ML-HSE06 with spin–orbit coupling predicts that the Ga$_{0.25}$In$_{0.75}$Sb/InSb$_{0.875}$P$_{0.125}$ heterojunction, (001) orientation, at the in-plane lattice constant of InAs has an estimated E$_{g}$(In$_{0.75}$Ga$_{0.25}$Sb) of 0.16 eV.
ML-HSE06 with spin–orbit coupling gives In0.25Al0.75As0.1875P0.8125/In0.5625Al0.125Ga0.3125As on GaAs(001) an estimated E$_{g}$(In$_{0.25}$Al$_{0.75}$As$_{0.1875}$P$_{0.8125}$) of 2.0 eV.
ML-HSE06 with spin–orbit coupling gives the Ga$_{0.625}$Al$_{0.375}$N/Al$_{0.8125}$In$_{0.1875}$N heterojunction, (10$\bar{1}$0) orientation, at the in-plane lattice constant of AlN an estimated E$_{g}$(Al$_{0.375}$Ga$_{0.625}$N) of 4.2 eV.
ML-HSE06 with spin–orbit coupling gives ZnS0.25Se0.5625Te0.1875/Ge on Ge(110) an estimated E$_{g}$(ZnS$_{0.25}$Se$_{0.5625}$Te$_{0.1875}$) of 2.1 eV.
ML-HSE06 with spin–orbit coupling gives the In$_{0.25}$Al$_{0.75}$As$_{0.125}$Sb$_{0.875}$/In$_{0.3125}$Ga$_{0.6875}$As$_{0.25}$Sb$_{0.75}$ heterojunction, (001) orientation, at the in-plane lattice constant of GaSb an estimated E$_{g}$(In$_{0.25}$Al$_{0.75}$As$_{0.125}$Sb$_{0.875}$) of 1.4 eV.
ML-HSE06 with spin–orbit coupling predicts that the In$_{0.5}$Ga$_{0.5}$As$_{0.3125}$Sb$_{0.6875}$/Ga$_{0.9375}$In$_{0.0625}$Sb heterojunction, (001) orientation, at the in-plane lattice constant of AlAs$_{0.3125}$Sb$_{0.6875}$ has an estimated E$_{g}$(In$_{0.5}$Ga$_{0.5}$As$_{0.3125}$Sb$_{0.6875}$) of 0.28 eV.
ML-HSE06 with spin–orbit coupling predicts that the GaSb/In$_{0.8125}$Ga$_{0.1875}$As$_{0.375}$Sb$_{0.625}$ heterojunction, (110) orientation, at the in-plane lattice constant of InP has an estimated E$_{g}$(GaSb) of 0.6 eV.
ML-HSE06 with spin–orbit coupling gives the InP$_{0.625}$As$_{0.375}$/Ga$_{0.5625}$Al$_{0.4375}$Sb heterojunction, (110) orientation, at the in-plane lattice constant of InP an estimated E$_{g}$(InAs$_{0.375}$P$_{0.625}$) of 1.0 eV.
ML-HSE06 with spin–orbit coupling predicts that In0.625Ga0.375As/Al0.5Ga0.5As0.25Sb0.75 on InP(001) has an estimated E$_{g}$(In$_{0.625}$Ga$_{0.375}$As) of 0.52 eV.
ML-HSE06 with spin–orbit coupling predicts that the MgSe$_{0.4375}$S$_{0.5625}$/Ga$_{0.5625}$In$_{0.4375}$As heterojunction, (001) orientation, at the in-plane lattice constant of GaAs has an estimated E$_{g}$(MgS$_{0.5625}$Se$_{0.4375}$) of 3.8 eV.
ML-HSE06 with spin–orbit coupling predicts that the InAs/In$_{0.375}$Al$_{0.625}$As$_{0.9375}$P$_{0.0625}$ heterojunction, (001) orientation, at the in-plane lattice constant of InAs has an estimated E$_{g}$(InAs) of 0.29 eV.
ML-HSE06 with spin–orbit coupling predicts that Zn0.5625Cd0.4375S0.4375Se0.5625/AlP0.875Sb0.125 on GaAs(001) has an estimated E$_{g}$(Zn$_{0.5625}$Cd$_{0.4375}$S$_{0.4375}$Se$_{0.5625}$) of 2.1 eV.